Values estimated by a neural network for known or invented materials (not simulated directly).

formula; space group; system; method; remark; result
strontium gallium fluoride (Sr₃GaF₉); #62; neodymium dopant on a strontium site, in the growth regime where the defect forms most readily; ML-r2SCAN with HSE06 band edges; further charges may be stable; formation energy with Fermi level in mid gap -0.9 eV
Ni3GeSi5; P-3m1; (10-12) surface; ML-r2SCAN meta-GGA; -; work function 4.8 eV
La₁₂Sb₃Te₆N₁₀O₂; #155; -; ML-r2SCAN meta-GGA; -; estimated band gap 0.0 eV
CaLa2SnN; P4/mmm; (101) surface; ML-r2SCAN meta-GGA; -; work function 2.4 eV
amorphous Mg52Ta32Si16 oxide; -; -; ML-HSE06 hybrid DFT; a learned potential made the glass; estimated gap with tail states 5.1 eV
KVSeO₂; #2; -; ML-HSE06 hybrid DFT; -; estimated band gap 1.8 eV
In₀.₁₂₅Al₀.₁₈₇₅Ga₀.₆₈₇₅Sb/In₀.₃₁₂₅Al₀.₅Ga₀.₁₈₇₅P heterojunction on a (110) InAs substrate; -; -; ML-HSE06+SOC; this method failed a lab check; hole barrier from the first layer into the second 0.9 eV
AlAs₀.₈₁₂₅Sb₀.₁₈₇₅/Si₀.₁₅₆₂₅Ge₀.₈₄₃₇₅ heterojunction on a (110) Ge substrate; -; -; ML-HSE06+SOC; this method failed a lab check; hole barrier from the first layer into the second -0.7 eV
GdTaO₄(001) with a NiAl(110) overlayer; -; -; ML-r2SCAN+rVV10 with HSE06 band edges; "this method failed a lab check; 4f levels left out"; electron barrier 1.1 eV
Na₂Cu₂MgZnTe₄; #6; hydrogen at an interstitial site; an ML model of the study of a defect (r2SCAN, against HSE06's band edges); further charges may be stable; defect's formation energy in mid-gap, under the growth that favours it 1.2 eV
C₁₆H₁₀N₄O₂; #59; at a temperature of 300 K; ML-r2SCAN+rVV10; -; isotopically pure lattice thermal conductivity 2.9 W/(m K)
In0.75Al0.25As/ZnS on GaSb(001); -; -; ML-HSE06+SOC; this method failed a lab check; hole barrier from the first layer into the second 0.7 eV